Neural-network predictions (not calculations).

| Formula | Symmetry | Functional | max. atomic-sphere spin moment m_s [μ_B] |
|---|---|---|---|
| orthorhombic Ba2YbOs4O8 | Cmmm | ML-DFT (r2SCAN) | 0.49 |
| Cu3OPt5 | P-1 | ML-DFT (r2SCAN) | 0.33 |
| tetragonal BaFe14As3Pt6Au4 | P4/mmm | ML-DFT (r2SCAN) | 3.16 |
| MnNiGe4 | I4/mcm | ML-DFT (r2SCAN) | 3.36 |
| monoclinic Zr4IrSnP2 | Pm | ML-DFT (r2SCAN) | 0.17 |
| VMo2Re | Immm | ML-DFT (r2SCAN) | 0.54 |
| CaFeSnO4 | P4122 | ML-r2SCAN+U | 3.40 |
| La2MnPd3Mg4 | P-4m2 | ML-DFT (r2SCAN) | 4.11 |
| tetragonal Hf6Fe2Co6Cu3 | I4/mmm | ML-DFT (r2SCAN) | 2.05 |
| trigonal In3Ag2NiCl9 | P-3m1 | ML-r2SCAN+U+rVV10 | 1.64 |
| MoMnB2 | Pmmn | ML-DFT (r2SCAN) | 2.45 |
| MnSi | P6/mmm | ML-DFT (r2SCAN) | 2.09 |
| orthorhombic PbLiCoO4 | Imma | ML-r2SCAN+U | 2.05 |
| orthorhombic U2Co3Zn9 | Cmcm | ML-DFT (r2SCAN) | 2.09 |
| monoclinic SrCrP2O7 | P2_1/c | ML-r2SCAN+U | 3.14 |
| tetragonal Ca2Ni2Zn | P4_2/nmc | ML-DFT (r2SCAN) | 0.25 |
| CaCoS2O6 | C2/c | ML-r2SCAN+U | 2.63 |
| CsTlCoCl4 | P21/m | ML-r2SCAN+U+rVV10 | 2.55 |
| monoclinic Sr2V4CuO9 | Cc | ML-r2SCAN+U | 1.43 |
| orthorhombic Pt2CuB | Cmcm | ML-DFT (r2SCAN) | 0.37 |
| monoclinic WS(CoS4) | C2/c | ML-r2SCAN+U | 1.12 |
| orthorhombic Ta9Zn4Fe9Ge2 | Pmmm | ML-DFT (r2SCAN) | 1.90 |
| orthorhombic Ag2MnGeTe4 | Pmn2_1 | ML-r2SCAN+rVV10 | 4.34 |
| orthorhombic CaCo5As3 | Cmcm | ML-DFT (r2SCAN) | 1.49 |